InGa3O6 in P63/mcm, (21-30) surface / ML-r²SCAN+U+rVV10 / ionization potential: 6.66 eV